Compound; Symmetry; Functional; Shear modulus [GPa]
K4V2S6·4H2O; No. 14; ML-r2SCAN; 8.1
Ti5Mn11; No. 119; ML-r2SCAN; 73
LiYS2; No. 12; ML-r2SCAN+rVV10; 34.0
Ti2BW2C2; No. 166; ML-r2SCAN; 176
Y2Sn3Ge3; No. 187; ML-r2SCAN; 25.2
TiTaSbP2; No. 160; ML-r2SCAN; 58
Mg35Be3As9Se7S6; No. 164; ML-r2SCAN; 25.8
ZnSr4Ge5; No. 123; ML-r2SCAN; 28.8
GaSiO3; P43212; ML-r2SCAN; 44.0
AcPd9; Pmna; ML-r2SCAN+D4; 41.1
MnAu2Zn6; No. 12; ML-r2SCAN; 35.1
NaLuAs2O7; No. 5; ML-r2SCAN; 38.3
MgAu12In3; No. 157; ML-r2SCAN; 16.5
LiPt2Al; No. 189; ML-r2SCAN; 54
SrIrZn3; P4/nmm; ML-r2SCAN; 23.9
VO2I; No. 85; ML-r2SCAN+rVV10; 18.9
Li3GaSn8Bi4; No. 215; ML-r2SCAN+rVV10; 16.5
TiTaVCo3Sn2Sb; No. 8; ML-r2SCAN; 84
Y3Rh2Sn3; No. 63; ML-r2SCAN; 43.7
Y12Sc2Sn3Te10; I4/mmm; ML-r2SCAN+rVV10; 37.2
SiAs; No. 12; ML-r2SCAN+rVV10; 23.1
LiNaS2O7; No. 2; ML-r2SCAN; 16.7
ScB3C3; P-62m; ML-PBEsol; 110
Ba4YScGaBTe10; Cmc21; ML-r2SCAN+rVV10; 17.0